Estimated by a model fitted to DFT

According to estimated r2SCAN+rVV10, the thallium antimony telluride (0001)/Pb₂OClF (111) interface has a separation work of 0.3 J/m².